compound & symmetry & case & theory & remark & result \\
\hline
K3Mg3PtAu3F25 & C2/c & - & ML-DFT-r2SCAN & - & modulus of elasticity in shear 17 GPa \\
Y4Ti2SeO12 & P42/mnm & (111) surface, from the bulk band edges & ML-DFT-r2SCAN & - & VBM depth below vacuum 5.8 eV \\
MgRh$_{2}$Th & No. 194 & - & ML-DFT-r2SCAN & - & predicted electronic band gap 0.0 eV \\
melt-quenched amorphous 47.2HfO$_{2}$-40.4ZrO$_{2}$-12.4La$_{2}$O$_{3}$ (mol%) & - & - & ML-r2SCAN+rVV10 & a learned potential made the glass & elastic modulus 124 GPa \\